Machine-learning estimates, not calculations

rutile-structured TiO2(110) covered by Cu(001); ML-predicted r2SCAN+rVV10 (remark: this method failed a lab check: a work of adhesion's change between two substrates); work of separation: 1.4 J/m²
I4/mmm TaNi2(001) on P4/mbm Mo3B2(100); ML-predicted r2SCAN+rVV10; work of separation: 5.43 J/m²
P63/mmc Cd(10-10) on P-1 CaGe2O5(10-1); ML-predicted r2SCAN+rVV10 (remark: this method failed a lab check: work of separation); work of separation: 0.94 J/m²
ScNi2(110) [Fd-3m] covered by ZrRu(110) [Pm-3m]; ML-predicted r2SCAN+rVV10; work of separation: 3.9 J/m²
P-6m2 WN(10-10) on Pm-3n V3Sn(111); ML-predicted r2SCAN+rVV10; work of separation: 3.35 J/m²
P63/mmc InGaO3(0001) on P63/mmc CuScO2(10-10); ML-predicted r2SCAN+rVV10; work of separation: 1.71 J/m²
RbCaF3(110) [Pm-3m] covered by Mo3B2(100) [P4/mbm]; ML-predicted r2SCAN+rVV10 (remark: this method failed a lab check: work of separation); work of separation: 1.13 J/m²
K2Se3(110) [Cmc21] covered by IrO2(110) [P42/mnm]; ML-predicted r2SCAN+rVV10 (remark: this method failed a lab check: work of separation); work of separation: 1.18 J/m²
WSe2(0001) [P63/mmc] covered by ZnO(11-20) [P63mc]; ML-predicted r2SCAN+rVV10; work of separation: 0.44 J/m²
Fm-3m CoSi2(111) on P213 CoSi(111); ML-predicted r2SCAN+rVV10; work of separation: 4.73 J/m²
VSi2(11−21) covered by CuAu(101); ML-predicted r2SCAN+rVV10 (remark: this method has passed no lab check, and failed one on pairs that react); work of separation: 2.57 J/m²
Cmcm ScGe(001) on Pm-3m VRh3(100); ML-predicted r2SCAN+rVV10; work of separation: 3.59 J/m²